Approximate values from a learned model for possibly hypothetical materials (not calculations).

ML-r2SCAN meta-GGA gives the (0001) face of ordered Cu₂Sn₀.₅Ge₀.₅ in P6̄m2 an electron work function of 4.61 eV.
ML-r2SCAN meta-GGA gives the interface between Ir₃Ag and a-SiO₂ (remark: a learned potential made the glass; this method failed a lab check) an effective work function of the metal on the dielectric of 4.17 eV.
ML-HSE06 hybrid DFT predicts that a F-on-S substitution in AgNiSbS₃ in P2₁2₁2₁ (remark: further charges may be stable) has a (0/-) acceptor level above the valence band of 1.37 eV.
ML-r²SCAN with HSE06 band edges gives YAg/ZnO(0001̄) (remark: this method failed a lab check) an E_c − E_F at the interface of -0.11 eV.
ML-r²SCAN+rVV10 with HSE06 band edges predicts that F-43m GaSb(110) on Fm-3m RbH(100) has a valence band step from the substrate to the film of 0.64 eV.
ML-DD-RSH-CAM gives a Ni-on-Mg substitution in ordered Mg₀.₅Zn₀.₅Se in R3m (remark: further charges may be stable) a (+/0) donor level above the valence band of 0.89 eV.
ML-r2SCAN meta-GGA predicts that MgIn/In₂AsP(001) has an interfacial energy per unit area (γ_int) of 0.17 J m-2.
ML-r²SCAN+rVV10 predicts that the (010) face of Ba₂CdGe₃P₆ in P1̄ has an ionization potential (IP) of 4.17 eV.